compound & symmetry & system & method & migration energy [eV] \\
\hline
intermetallic Rh$_7$Bi$_4$Y$_4$ & C2/m, #12 & yttrium vacancy migration, path: the easiest & ML-r2SCAN on a learned potential's paths & 2.0 \\